Estimated by a model fitted to DFT

cubic Ta3Al2C(110)/cubic YB6(110) by surrogate r2SCAN+rVV10 => work of separation 3.54 J/m²